Surrogate-model predictions for known or invented materials (not simulated directly)

tetragonal AlIn3P4 (I-42m, No. 121), Cd incorporated on the In sublattice by ML-r²SCAN, against HSE06's band edges → trap depth of the deepest defect level, relative to the nearest band edge 0.183 eV
InP (P42/mnm), interstitial Na by ML-r²SCAN+rVV10, against HSE06's band edges → trap depth of the deepest defect level, relative to the nearest band edge 0.125 eV
rhombohedral VCuO3 (R-3, No. 148), N at an interstitial site by ML-r²SCAN, against HSE06's band edges → trap depth of the deepest defect level, relative to the nearest band edge 0.472 eV
tetragonal hafnium zirconate (HfZrO4) (P-4m2, No. 115), Co at an interstitial site by ML-r²SCAN, against HSE06's band edges → trap depth of the deepest defect level, relative to the nearest band edge 2.80 eV
triclinic Nb3Sc11O24 (P1, No. 1), Ca incorporated on the Sc sublattice by ML-r²SCAN, against HSE06's band edges → trap depth of the deepest defect level, relative to the nearest band edge 0.94 eV
InAlS2 (P63mc), Mn on In's site by ML-r²SCAN+rVV10, against HSE06's band edges → trap depth of the deepest defect level, relative to the nearest band edge 0.61 eV
triclinic CoMg2N2F6 (P-1, No. 2), H at an interstitial site by ML-r²SCAN, against HSE06's band edges → trap depth of the deepest defect level, relative to the nearest band edge 1.96 eV
trigonal SnTi2O6 (P-31m, No. 162), Y incorporated on the Ti sublattice by ML-r²SCAN, against HSE06's band edges → trap depth of the deepest defect level, relative to the nearest band edge 0.69 eV
tetragonal ZnLa4O4TeSe2 (I-4m2, No. 119), Co incorporated on the Se sublattice by ML-r²SCAN, against HSE06's band edges → trap depth of the deepest defect level, relative to the nearest band edge 1.07 eV
monoclinic Y2Ba2O5 (C2/m, No. 12), N at an interstitial site by ML-r²SCAN, against HSE06's band edges → trap depth of the deepest defect level, relative to the nearest band edge 2.04 eV
Cu2ZnSiSe2S2 (C2), Ni on Cu's site by ML-r²SCAN, against HSE06's band edges → trap depth of the deepest defect level, relative to the nearest band edge 0.71 eV
SrCaGe (Pnma), interstitial Cu by ML-r²SCAN, against HSE06's band edges → trap depth of the deepest defect level, relative to the nearest band edge 0.163 eV
tetragonal SnIn2MgAs4 (I-42m, No. 121), Cd incorporated on the In sublattice by ML-r²SCAN+rVV10, against HSE06's band edges → trap depth of the deepest defect level, relative to the nearest band edge 0.107 eV
monoclinic SnCaCs2I6 (P21/c, No. 14), H at an interstitial site by ML-r²SCAN+rVV10, against HSE06's band edges → trap depth of the deepest defect level, relative to the nearest band edge 1.33 eV
hexagonal Mn3BaSe4 (P-62c, No. 190), Rh at an interstitial site by ML-r²SCAN, against HSE06's band edges → trap depth of the deepest defect level, relative to the nearest band edge 0.91 eV
monoclinic Sc3YTe6 (P21/m, No. 11), Cr incorporated on the Sc sublattice by ML-r²SCAN, against HSE06's band edges → trap depth of the deepest defect level, relative to the nearest band edge 0.210 eV
hexagonal gallium mononitride (GaN) (P63mc, No. 186), Cu at an interstitial site by ML-r²SCAN, against HSE06's band edges → trap depth of the deepest defect level, relative to the nearest band edge 0.448 eV
Sc2Si2O7 (Fd-3m), interstitial Rb by ML-r²SCAN, against HSE06's band edges → trap depth of the deepest defect level, relative to the nearest band edge 1.45 eV
trigonal Al3Ca3SbSi2O14 (P321, No. 150), Bi at an interstitial site by ML-r²SCAN, against HSE06's band edges → trap depth of the deepest defect level, relative to the nearest band edge 2.44 eV
YBi3Se6 (P-1), interstitial Al by ML-r²SCAN+rVV10, against HSE06's band edges → trap depth of the deepest defect level, relative to the nearest band edge 0.410 eV
monoclinic Ru2SeS3 (P21, No. 4), Bi incorporated on the Se sublattice by ML-r²SCAN, against HSE06's band edges → trap depth of the deepest defect level, relative to the nearest band edge 0.52 eV
tetragonal Ti2GaLiN4 (I-4, No. 82), Al incorporated on the Ti sublattice by ML-r²SCAN, against HSE06's band edges → trap depth of the deepest defect level, relative to the nearest band edge 0.67 eV